1. Ba2SiS4 [Pnma]: ML-r2SCAN me* 0.84 m0
2. monoclinic Ba3Ac2Tl2Cr4O20 [P21/m, no. 11]: ML-r2SCAN me* 11.0 m0
3. triclinic Na3Al4Zn8AgS16 [P1, no. 1]: ML-r2SCAN me* 0.268 m0
4. Mg2BeZn2S5 [I-4m2]: ML-r2SCAN me* 0.29 m0